Estimates, from a fitted model

For each compound: ML-estimated band gap [eV]; ML-estimated highest zone-center phonon frequency [cm-1]; ML-estimated thermal conductivity [W/mK]; ML-estimated elastic modulus E [GPa]
CoCBr₆N₄: 3.3 1692 1.5 15
Cu0.75Zn0.25SiH2O4: 3.7 2622 3.0 90
Co₂Sc₄Ho₂BCl₁₂: 1.1 527 1.0 49
Na2NbO3: 1.5 647 2.7 140
silver(I) tellurate: 2.1 731 1.5 46
Nb₉S₃O₁₄F₂₃: 3.5 1063 1.3 45
Nb₁.₉₆Ta₀.₀₄Cu₃O₈: 2.5 836 2.9 110
ZnRb₂Se₂: 3.4 217 1.0 26